- Zr₆B₃As₃O₂₀ in No. 157: ML-r²SCAN predicted band gap 3.06 eV